Rough figures, taken from calculations and perturbed at random

A vacancy on the O sublattice adjacent to Sc at a site normally held by Hf in Hf0.5Zr0.5O2 in hafnia's polar orthorhombic form, with Hf and Zr in alternate (001) planes was studied in approximate HSE06, where its energy released by the reaction Sc_Hf(-1) + v_O(0) → Sc_Hf–v_O(-1) equals 0.31 eV. Within approximate HSE06, a sodium interstitial beside a hafnium atom occupying a silicon site in α-quartz SiO2 (remark: the host may rearrange around Hf_Si–Na_i(-1); the host may rearrange around Na_i(-1)) is found to have a binding energy (positive if they attract) (Fermi level at the conduction band's bottom) of 1.48 eV. Within approximate HSE06, a nearest-neighbor pair of a copper interstitial and nitrogen in place of one oxygen atom in monoclinic HfO2 in P21/c (remark: the host may rearrange around N_O–Cu_i(-2)) is found to have a transition level above valence band (0/-2) of 5.12 eV. Within approximate HSE06, a nearest-neighbor pair of an extra, interstitial carbon atom and boron replacing a carbon atom in cubic diamond (C) is found to have a pair binding energy at total charge -1 of 0.02 eV.